Surrogate-model predictions

| compound | space group | case | method | remark | result |
|---|---|---|---|---|---|
| rock-salt MgO | - | substitutional strontium on the magnesium sublattice beside gallium at a magnesium site | ML-estimated HSE06 | - | complex binding energy, Ga_Mg(-1) + Sr_Mg(0) → Ga_Mg–Sr_Mg(-1) 0.21 eV |
| 3C-SiC | - | substitutional Lu on the C sublattice diffusing with a C vacancy in charge state +3 | ML-r2SCAN | - | migration barrier 6.03 eV |
| C | - | Ni(i) [+1], diamond-cubic | surrogate r2SCAN | - | rate-limiting migration barrier 0.49 eV |
| monoclinic HfO2 | P21/c | N interstitial beside an As_Hf substitution | estimated HSE06 | shallow levels aren't counted | energy of the -2/-4 transition above the valence band top 4.15 eV |
| rutile SnO2 | - | Fe substituting for Sn next to a H_i interstitial | ML-predicted HSE06 | - | equilibrium binding energy at mid-gap 0.23 eV |
| ZrO2 | - | Ag_i, q = 0, tetragonal | ML-estimated r2SCAN | - | long-range migration barrier 1.38 eV |
| β-Si3N4 | - | Sb interstitial [0] | estimated r2SCAN | - | hopping barrier for long-range diffusion 0.2 eV |
| ZnSe | F-43m | vacancy-mediated sulfur diffusion, zinc-blende, on Se's site, paired with a vacancy of Se, charge 0 | ML-estimated HSE06 | - | hopping barrier for long-range diffusion 2.28 eV |
| w-AlN | - | B on Al's site next to O on N's site | surrogate HSE06 | - | binding energy with pair and constituents neutral 0.9 eV |
| wurtzite ZnO | - | S on O's site next to interstitial Na | ML-predicted HSE06 | - | complex binding energy with E_F at mid-gap 0.11 eV |
| Hf0.5Zr0.5O2 in hafnia's polar orthorhombic form, with Hf and Zr in alternate (001) planes | - | substitutional Sb on the Zr site and Y occupying one Hf site on neighbouring sites | ML-predicted HSE06 | shallow levels aren't counted | E(+1/0) − E_VBM 0.47 eV |
| c-Si | - | Au on Si's site next to interstitial N | ML-predicted HSE06 | - | binding energy (positive if they attract) (between neutral defects) 1.46 eV |